# Neural-network predictions for real and hypothetical materials (not calculations)

[an ML model of a dielectric-dependent hybrid + SOC] La0.5Bi0.5Sc0.5In0.5O3/Y0.5Bi0.5Sc0.25In0.75O3 heterostructure grown on Ba0.5Pb0.5Sn0.5Ti0.5O3(001) (remark: this method failed a lab check): valence band discontinuity ΔEv (positive if higher in La0.5Bi0.5Sc0.5In0.5O3) = -0.18 eV
[ML-r2SCAN with HSE06's shift] amorphous HfSrSiOxNy (Hf:Sr:Si = 87:8:5, O:N = 83:17) (remark: a learned potential made the glass; this method failed a lab check): estimated Eg (Tauc) = 4.13 eV
[ML-r2SCAN+rVV10] tetragonal BaSrCl2F2(102) surface (space group P4mm): E_surf = 0.53 J/m2
[ML-r2SCAN+rVV10 with HSE06 band edges] Co(0001) on Bi2O3(010) (bismite structure): electron Schottky barrier = 1.15 eV
[ML-DFT-HSE06] monoclinic YBiMgSe4 (yttrium bismuth magnesium selenide) (space group P2/m), (001) surface, from the bulk band edges: IP = 5.82 eV
[ML-DFT-r2SCAN] rhombohedral Fe3Si2C2 (space group R-3m): room-temperature resistivity = 38.9 μΩ-cm
[ML-DFT-r2SCAN] Y3MgN (space group Cmmm), (131) surface: E_surf = 1.14 J/m2
[ML-r2SCAN+rVV10] Cc Cu2GeS3 (010)/P6_3/mmc Ti2AlC (0001) (remark: this method failed a lab check): interfacial work of separation = 3.61 J/m2